Estimates, from a fitted model

# ML-estimated band-gap energy [electron-volts]; ML-estimated thermal conductivity [W/m·K]
HgGd2S5 2.07 1.22
La4AsS9In 2.26 0.83
PtMo3Na2O12 2.11 1.98
H4Pb3C4Cl4O4 4.11 0.98
Ca4GdB2.05In0.95O10 5.04 1.80
Nd1.25Pr0.75Hf2O7 4.91 1.55
Sr2.3Mg0.7Bi2TeS9 1.53 0.60
NaTaBr0.8Cl5.2 3.14 0.77
tetragonal Pt0.14Cd0.86O (P4_2/mmc) 1.83 3.73
BiAgGeSe3 0.90 0.358
K2Sb4Se7 1.37 0.85
Zn2ScInO5 3.54 10.6
TbK3F6 9.18 2.00
V1.98Ge0.02IPS10 1.44 1.75
Ag2Se0.95Te0.05 0.33 0.275
Sr0.99Nd0.01Al2O4 6.73 2.88
Ca0.05Eu0.95Zn2Sb2 0.45 2.12
Y2La6Sb2S15 1.87 0.72
Mn0.3Mg0.7CN2 3.93 5.8
selenium monoxide 3.07 3.74
Eu0.9Mg0.1Lu2Se4 1.79 1.25
Ga5Zn4CsS12 3.40 1.96
Al2BaSiS6 4.05 1.08
R-3 Sc6MoO12 3.36 4.00